Machine-learning estimates, not calculations

surrogate r2SCAN+rVV10 run on film of Ba4As2O (110) on NaF (100) finished: work per unit area to separate the interface into two free surfaces = 0.3 J/m²